These notes report only estimates from a machine-learned model of what the named methods would give, not calculations or measurements. Some random noise has been added.

Result for one silver atom in an interstitial position at the boundary between Si(110) and a film of Ga (remark: an idealized interface), estimated DFT (r2SCAN) level, dopant segregation energy (best interface site relative to the semiconductor interior, negative if the interface is preferred): about -2.4 eV.
Here the binding energy of the complex (isolated defects minus complex) for neutral pair from neutral constituents for sulfur at an interstitial site neighboring a bromine-for-oxygen substitution (Sᵢ–Br_O) in rhombohedral perovskite LAO is given by estimated hybrid DFT (HSE06) as about 3.1 eV.
Within the estimated DFT (r2SCAN) approximation, the work of separation after relaxation for GaN(101̄0) covered first with a sheet density of 1.4e15 phosphorus atoms per cm² and then with Ir(111) (remark: not checked against measurements) takes the value about 1.0 J/m^2.
In estimated DFT (r2SCAN), the minimum segregation energy (interface minus semiconductor interior, at the most favourable site) associated with arsenic at a site normally held by Si at the junction of Rh₂Si (Co2Si type) and SiGe(001) (remark: an idealized interface) is about -1.1 eV.
Estimated work of separation after relaxation for the Ta(110)/TiB(101) boundary decorated with 2.9 atoms of carbon per square nanometre (remark: not checked against measurements) (estimated DFT (r2SCAN)): 4.6 J/m^2.
The binding energy of the complex (neutral pair from neutral constituents, energy cost of separating the pair) that estimated hybrid DFT (HSE06) assigns to a pair made of a substitutional Pd impurity at the Si site and a substitutional Mg impurity at the Ge site in zinc-blende Si<sub>0.5</sub>Ge<sub>0.5</sub> (alloy with ordered site occupancy) is about 1.21 eV.
The estimated hybrid DFT (HSE06) result for the binding energy (positive if they attract) (between neutral defects) of Li on Zn's site next to interstitial Cu in ZnTe (F-43m) is 2.3 eV.
Going by estimated hybrid DFT (HSE06), the pair binding energy for neutral pair from neutral constituents (positive if bound) for the Ti–Ti complex (Ti_i–Ti_Si) in Si-I should be about 1.4 eV.
The estimated hybrid DFT (HSE06) prediction for the interstitial-to-cluster binding energy of the Sn3V cluster in diamond cubic Si (Fd$\bar{3}$m, cubic) with one nitrogen atom in an interstitial position attached (remark: all defects neutral) is 3.2 eV.
The short answer is that the estimated DFT (r2SCAN) segregation energy (negative when the best interface site is more stable than a site inside the semiconductor) for the Hf_i defect at the interface of Sc₅Si₃ on Si(111) (remark: an idealized interface) is -2.66 eV.
For the sodium-fluorine pair (Na_i–F_Si) in Si, the pairing energy (positive if bound) for neutral defects expected from estimated hybrid DFT (HSE06) is 2.23 eV.
With the estimated DFT (r2SCAN) functional, the segregation energy (dopant energy at the best interface site minus that inside the semiconductor) for an extra tantalum atom between lattice sites at the SiGe(001) face beneath a layer of YSi (remark: an idealized interface) works out to -3.0 eV.
The binding energy (positive if they attract) (between neutral defects) for the complex formed by Mg at a substitutional site and Zr at a substitutional site in diamond-cubic germanium (Fd-3m), according to estimated hybrid DFT (HSE06), is 1.38 eV.
Turning to the interface between Tl(0001) and Mo₂C(110) containing 2.5e14 oxygen atoms per square centimetre (remark: not checked against measurements), the estimated DFT (r2SCAN) relaxed work of separation (cost per unit area of detaching the film, with the impurity on the more favourable face) amounts to 1.2 J/m^2.
The predicted relaxed work of separation (impurity left on the energetically preferred surface) for the interface between Au(111) and B-ended NbB₂(0001) containing sulfur at a coverage of 1/4 ML (remark: not checked against measurements), using estimated DFT (r2SCAN), is about 0.5 J/m^2.
If you need the binding energy (positive if they attract) (between neutral defects) for Nb on Si's site next to interstitial B in zinc-blende SiGe (F-43m, an ordered alloy), estimated hybrid DFT (HSE06) gives about 1.8 eV.
The predicted best-site segregation energy (interface minus semiconductor interior) for the scandium interstitial at the buried interface of V-covered SiGe(110) (remark: an idealized interface), using estimated DFT (r2SCAN), is about -2.9 eV.
As for Ta₂Si(112) coated with Au(111), with 13.7 atoms/nm² of boron at the boundary (remark: not checked against measurements), the interfacial work of separation (both surfaces relaxed, impurity retained by the one that binds it more strongly) with estimated DFT (r2SCAN) comes out at 2.0 J/m^2.
